Rough figures, taken from calculations and perturbed at random

1. alpha-Al2O3 (R-3c), single O interstitial directly beside one Hf atom in place of a host Al atom: approximate HSE06 ε(+1/-1) above the valence band maximum 3.49 eV
2. diamond cubic Si, Au on Si's site next to interstitial O: approximate HSE06 binding energy of the complex formed via Au_Si(+1) + O_i(0) → Au_Si–O_i(+1) 0.71 eV
3. GaSb (F-43m), S(i) in the 0 charge state, zinc-blende: approximate HSE06 (remark: The final single points moved r2SCAN's barrier by -0.23 eV, so it depends on the k-points, or on which electronic state a run finds) migration barrier (in all three dimensions) 1.03 eV
4. monoclinic HfO2, W on Hf's site next to interstitial O: approximate HSE06 (remark: W_Hf–O_i(-2) is lower with its parts further apart) -1/-2 thermodynamic level (from VBM) 4.37 eV
5. β-Ga2O3, Zn_Ga substitutional defect adjacent to Be on the Ga sublattice: approximate HSE06 (0/-1) level measured from the valence band maximum 1.8 eV
6. anatase TiO2, F_O-N_O complex: approximate HSE06 energy released by the reaction F_O(+1) + N_O(-1) → F_O–N_O(0) 0.25 eV
7. SiC (F-43m), sulfur hopping via vacancies, 3C, on Si's site, paired with a vacancy of Si, charge 0, unpaired electrons: 2: approximate r2SCAN long-range migration barrier (in all three dimensions) 4.87 eV
8. zinc-blende GaP, Si on Ga's site next to Si on Ga's site: approximate HSE06 neutral-state association energy 0.77 eV
9. HfZrO4 (Pc), Al substituting for Zr as a nearest neighbour of one La atom in place of a host Zr atom, an ordered alloy: approximate HSE06 fixed-charge binding energy (q = -2) 0.45 eV
10. cubic BN, Si substituting for B directly beside the B vacancy: approximate HSE06 energy gain upon Si_B(+1) + v_B(-1) → Si_B–v_B(0) 1.41 eV
11. wurtzite GaN, complex of Sc at a site normally held by Ga and B substituting for Ga at nearest-neighbour separation: approximate HSE06 binding energy, neutral complex from neutral partners 0.21 eV
12. w-AlN, complex of Li in place of one Al atom and Y at an Al site: approximate HSE06 (remark: the host may rearrange around Li_Al–Y_Al(+1)) ε(+1/-1) above the valence band maximum 1.12 eV
13. zinc-blende InP, vacancy on the In sublattice next to S on the P sublattice: approximate HSE06 (remark: S_P–v_In can rearrange into a lower defect) transition level above valence band (0/-1) 0.23 eV
14. diamond-cubic Ge (Fd-3m), Li interstitial paired with Si at a site normally held by Ge at nearest-neighbour distance: approximate HSE06 neutral binding energy 0.09 eV
15. β-Si3N4, magnesium at a silicon site paired with an oxygen interstitial: approximate HSE06 (remark: the host may rearrange around Mg_Si–O_i(-4); Mg_Si–O_i(-4) may not be converged; Mg_Si–O_i can rearrange into a lower defect) depth of the -2/-4 level below the CBM 1.88 eV
16. In0.5Ga0.5As, with In and Ga in alternate (001) planes (the real alloy is mostly random), Si on Ga's site next to interstitial H: approximate HSE06 (remark: Si_Ga–H_i(+2) can rearrange into a lower defect) energy of the +2/0 transition above the valence band top 0.49 eV
17. bulk 2H-MoS2, complex of nitrogen in place of one sulfur atom and a sulfur vacancy: approximate HSE06 fixed-charge binding energy (q = +1) 1.66 eV
18. In2O3 (Ia-3), +5 state of interstitial Sb atoms, bixbyite: approximate HSE06 (remark: In r2SCAN a form with the displaced host atom further from the guest, or the host further rearranged, lies up to 1.4 eV below the lowest compact form) migration barrier (in all three dimensions) 1.38 eV
19. bixbyite Y2O3, interstitial Ca in charge state +2: approximate HSE06 migration energy (in all three dimensions) 1.78 eV
20. monoclinic ZrO2, Nb on Zr's site next to interstitial F: approximate HSE06 (remark: Nb_Zr–F_i can rearrange into a lower defect; F_i can rearrange into a lower defect) binding energy for E_F pinned at the conduction band's bottom 0.28 eV
21. rhombohedral LaAlO3 (R-3c), V_La vacancy: approximate HSE06 transition level above valence band (-2/-3) 1.03 eV
22. hexagonal La2O3, F on O's site next to Hf on La's site: approximate HSE06 pair binding energy for a Fermi level at mid-gap 0.13 eV
23. YOF (R-3m), Ti migration by the interstitial mechanism, rhombohedral, charge +2, unpaired electrons: 2: approximate HSE06 (remark: 1 of the search's elastic bands or relaxations gave no result, which could hide a lower path; r2SCAN's barrier changed by +0.44 eV from the smaller supercell to the larger, so it may not be converged in the cell's size; In r2SCAN the search met a form with two or more host atoms on other elements' sites, 3.8 eV under the path's top) activation energy for migration (within the (0 0 1) plane) 4.44 eV
24. sinoite (Si2N2O), V_O vacancy next to a H_i interstitial: approximate HSE06 position of the -1/-2 level above the VBM 6.66 eV